| Compound | Space group | Method | Debye sound velocity v_D [km s⁻¹] |
|---|---|---|---|
| Zr6Ni2Os3Rh | #123 | ML-r²SCAN | 2.71 |
| ScCuSi2 | #129 | ML-r²SCAN | 4.41 |
| Be2Al9CdFeW2 | #123 | ML-r²SCAN | 4.19 |
| UMnAs2 | #129 | ML-r²SCAN | 2.65 |
| Nb2MoGe2 | #127 | ML-r²SCAN | 3.68 |
| TaV2Ge2PtO10 | P21/m | ML-r2SCAN+U | 3.28 |
| CaRu | #62 | ML-r²SCAN | 2.67 |
| SnMnTe4 | #12 | ML-r2SCAN+rVV10 | 1.58 |